Estimates, from a fitted model

compound | ML-estimated lattice constant a [nm]
NaH₀.₅₁F₀.₄₉ (Fm3̄m) = 0.489
ZnCoMo₃O₈ (P6₃mc) = 0.541
CuGa₂Cr₃S₈ (R3m) = 0.79
NdPt₃C (P4mm) = 0.425
HoAl₃Co₄O₁₂ (R32) = 0.72
TiGaCu (P-62m) = 0.532
Rb₃Re₃S₄I₄ (Fm3̄m) = 1.18
Y₃Ag₃Sb₄ (I4̄3d) = 0.97